Machine-learning estimates, not calculations

α-Al2O3 (R-3c), nearest-neighbor pair of tin in place of one aluminum atom and oxygen substituting for aluminum by estimated HSE06 (remark: shallow levels aren't counted) => thermodynamic charge transition level (-1/-2) from the valence band 4.86 eV
wurtzite GaN, Br on the N site paired with a N atom at an interstitial site by ML-HSE06 (remark: shallow levels aren't counted) => transition level above valence band (+3/+2) 0.45 eV
monoclinic HfO2, Y occupying one Hf site and interstitial Mn on neighbouring sites by surrogate HSE06 (remark: shallow levels aren't counted) => thermodynamic +2/+1 level above the valence band 2.2 eV
monoclinic ZrO2, nearest-neighbor pair of iodine replacing an oxygen atom and a hafnium atom occupying a zirconium site by estimated HSE06 (remark: shallow levels aren't counted) => E(+4/+3) − E_VBM 0.19 eV
zinc-blende InP, C_In-K_i complex by surrogate HSE06 (remark: shallow levels aren't counted) => transition level above valence band (+2/0) 0.89 eV
β-Ga2O3 (C2/m), Ca on Ga's site next to Sc on Ga's site by ML-predicted HSE06 (remark: shallow levels aren't counted) => transition level above valence band (+1/0) 0.5 eV
wurtzite AlN, complex of As substituting for N and S replacing a N atom by surrogate HSE06 (remark: shallow levels aren't counted) => position of the +1/0 level above the VBM 5.19 eV
rhombohedral LaAlO3, Mo_Al-H_i complex by estimated HSE06 (remark: shallow levels aren't counted) => transition level above valence band (+4/+3) 2.25 eV
3C-SiC (F-43m), Mg_C substitution beside Cl at a C site by ML-estimated HSE06 (remark: shallow levels aren't counted) => ε(+3/+2) above the valence band maximum 0.36 eV
diamond, one Cl atom in place of a host C atom immediately neighbouring interstitial H by surrogate HSE06 (remark: shallow levels aren't counted) => +1/0 level relative to the VBM 3.37 eV
h-BN, Li at an interstitial site directly beside In occupying one B site by ML-predicted HSE06 (remark: shallow levels aren't counted) => +1/-1 level, VBM-referenced 3.74 eV
bixbyite In2O3, La atom occupying an In site next to Zn at an In site by ML-estimated HSE06 (remark: shallow levels aren't counted) => +1/0 thermodynamic level (from VBM) 0.69 eV
HfZrO4 (Pc), Ga_Hf substitution next to Ge on the Zr site, an ordered alloy by ML-HSE06 (remark: shallow levels aren't counted) => 0/-1 thermodynamic level (from VBM) 0.94 eV
B4 ZnO, nearest-neighbour configuration of the H_i defect and an interstitial Ni atom by estimated HSE06 (remark: shallow levels aren't counted) => (+2/+1) level measured from the valence band maximum 1.6 eV
zinc-blende ZnSe, F_i-Mn_i pair by ML-predicted HSE06 (remark: shallow levels aren't counted) => position of the 0/-1 level above the VBM 2.32 eV
silicon, Ag_Si substitution paired with C replacing a Si atom by ML-predicted HSE06 (remark: shallow levels aren't counted) => +1/0 level relative to the VBM 0.11 eV
rutile GeO2 (P42/mnm), Li substituting for Ge in the first coordination shell of one Ga atom in place of a host Ge atom by estimated HSE06 (remark: shallow levels aren't counted) => -1/-2 level, VBM-referenced 1.35 eV
β-Si3N4, Sn on Si's site next to Ti on Si's site by estimated HSE06 (remark: shallow levels aren't counted) => transition level for -1/-2 relative to the VBM 4.51 eV
tetragonal SrTiO3, single K interstitial directly beside N at an interstitial site by ML-estimated HSE06 (remark: shallow levels aren't counted) => +1/0 level relative to the VBM 2.06 eV
cubic Y2O3, Ta on Y's site next to Zn on Y's site by surrogate HSE06 (remark: shallow levels aren't counted) => transition level for 0/-1 relative to the VBM 4.72 eV
anatase TiO2, Zn atom occupying a Ti site paired with the Ti vacancy by estimated HSE06 (remark: shallow levels aren't counted) => transition level for 0/-2 relative to the VBM 1.41 eV
α-quartz SiO2, nearest-neighbor pair of a H atom at an interstitial site and a Sb_Si substitution by ML-HSE06 (remark: shallow levels aren't counted) => transition level above valence band (0/-2) 6.75 eV
zinc-blende CdTe (F-43m), 1NN complex of substitutional Br on the Te site with Ga substituting for Cd by estimated HSE06 (remark: shallow levels aren't counted) => transition level above valence band (+2/0) 1.37 eV
MgO (Fm-3m), Sn substituting for Mg as a nearest neighbour of a vacancy left by a missing Mg atom by ML-predicted HSE06 (remark: shallow levels aren't counted) => 0/-2 thermodynamic level (from VBM) 5.35 eV
zinc-blende GaAs (F-43m), tantalum atom occupying a gallium site paired with substitutional zinc on the gallium sublattice by ML-predicted HSE06 (remark: shallow levels aren't counted) => +1/0 ionization level above the VBM 0.88 eV